Approximate values: calculated results with some random noise added.

This section concerns a Σ19(331) grain boundary in Co with B for its roomy atom, whose E_seg per defect in approximate r2SCAN is -0.8 eV.
Checked the approximate r2SCAN (Ansatz, on a learned potential's structure, mesh ang: 45) E_seg per defect for a Σ5(210) copper grain boundary in its second configuration with carbon in interstice 2 and oxygen replacing the host atom at the spacious site and got -1.1 eV.
Modelling a Σ13(134) grain boundary in Ir with C at interstitial site 3, F at the roomy substitutional site and N at the tight substitutional site with approximate r2SCAN (Ansatz, on a learned potential's structure, grain ang: 11.5, mesh ang: 24), one finds that the E_seg per defect is about -1.51 eV.
Our approximate LDA (VASP, on a learned potential's structure, grain ang: 12, mesh ang: 21) estimate of the E_seg per defect for the Ir Σ17(223) GB with interstitial H (site 2) and C (site 3) and substitutional N (loose site) and P (tight site) is -1.14 eV.
What does approximate r2SCAN give for the E_seg per defect of a Σ5(310) molybdenum grain boundary with carbon segregated to both interstitial site 1 and the compressed substitutional site, and oxygen to interstitial site 2? about -1.8 eV.
For a Σ7(123) copper grain boundary with carbon segregated to both interstitial site 1 and interstitial site 2, the E_seg per defect at the approximate r2SCAN (VASP, on a learned potential's structure, mesh ang: 32) level of theory is about -0.6 eV.
For a system consisting of a (10-13) ruthenium grain boundary doped with S interstitially in void 1 and substitutionally on the loosely packed Ru site, the approximate r2SCAN (VASP, on a learned potential's structure, cutoff ev: 450, mesh ang: 32, semicore: True) E_seg per defect is about -1.86 eV.
System: a Σ13(134) grain boundary in Cu with S in hole 1; functional: approximate r2SCAN (Ansatz, relaxing); E_seg per defect: -0.67 eV.
The E_seg per defect that approximate r2SCAN (VASP, on a learned potential's structure, cutoff ev: 450, mesh ang: 32) assigns to the vacancy-containing Σ19(331) iridium grain boundary (spacious atomic site vacant) is about -0.19 eV.
If approximate r2SCAN (Ansatz, on a learned potential's structure, grain ang: 11, mesh ang: 32) is used for a Σ3(112) grain boundary in W with Si for its tight atom, the resulting E_seg per defect is about -0.62 eV.
